Estimates for ideal, clean interfaces

formula; functional; remark; work of separation [J/m²]
bismuth(0001)–aluminum fluoride (11−20) (rhombohedral trifluoride type) interface; surrogate r²SCAN+rVV10; this method failed a lab check: a work of adhesion's change between two substrates; 0.21